Surrogate-model predictions

ML-hybrid DFT (HSE06) run on m-ZrO2, Mg replacing Zr next to a vanadium interstitial defect finished: binding energy (positive if they attract) (Mg_Zr(-2) + vanadium_i(+3) → Mg_Zr–vanadium_i(+1)) = 2.3 eV